Estimates, from a fitted model

cubic NiFe1.4Y0.6O4 (space group Fd-3m) displays an ML-estimated a-axis lattice constant of 10.40 Å.
The ML-estimated lattice parameter a of tetragonal Sc4Te3Si2O7 (I41/amd) is of order 5.98 Å.